Provenance: each value below was estimated by a machine-learned model emulating the named method, and none was calculated or measured. Some random noise has been added.

When a manganese–hafnium defect pair (Mn_i–Hf_i) in cubic boron arsenide is treated with ML-predicted DFT-HSE06, the binding energy (positive if they attract) (between neutral defects) is 1.7 eV.
Question: For the Ba(La)-Ni(Al) complex in rhombohedral lanthanum aluminum oxide (R-3c), what is the binding energy (neutral pair from neutral constituents, > 0 is attractive) in ML-predicted DFT-HSE06? Answer: about 0.6 eV.
The ML-predicted DFT-HSE06 result for the E_b (energy released on pairing) for neutral pair from neutral constituents of a pair made of cobalt in an interstitial position and hafnium at a substitutional site in diamond-cubic Ge (Fd-3m, No. 227) is 1.01 eV.
ML-predicted DFT-HSE06 | a monovacancy with one Te and two Sn substituted in its first shell in diamond-cubic Ge (Fd-3m) | overall cluster binding energy (all species neutral, positive when more stable than the fully separated parts) | about 3.58 eV
Estimated binding energy (positive means attraction) for neutral pair from neutral constituents for Cd on Ge's site next to P on Ge's site in zinc-blende SiGe (F-43m, an ordered alloy) (ML-predicted DFT-HSE06): about 1.46 eV.
For the best-site segregation energy (interface minus semiconductor interior) for interstitial Co at the boundary between Si (110) and a film of Yb (fcc) (remark: an idealized interface), the ML-predicted DFT-r2SCAN value is -1.99 eV.
Result for S substituting for Ge located at the Ge (111)/NiSi2 boundary (remark: an idealized interface), ML-predicted DFT-r2SCAN level, segregation energy (minimum dopant energy over interface sites minus its energy within the semiconductor): about -1.7 eV.
Applied to the Au (111)/FeSi-structured RhSi (001) boundary decorated with H at 11.9 atoms per nm² (remark: not checked against measurements), ML-predicted DFT-r2SCAN gives the relaxed separation work (lower of the values for leaving the impurity on the film or on the substrate) as 0.4 J m-2.
For the interfacial segregation energy of an interface between Mo8P5 and Si (111) containing an interstitial Ta atom (remark: an idealized interface), ML-predicted DFT-r2SCAN yields about -2.9 eV.
The pair binding energy (neutral pair from neutral constituents, > 0 is attractive) obtained with ML-predicted DFT-HSE06 for a defect pair of tantalum in an interstitial position and palladium in an interstitial position in tungstenite (WS2) (P63/mmc) is 1.0 eV.
